According to ML-r²SCAN, ZrNb21FeCo7B21 (space group I-4) has a shear modulus of 172 GPa.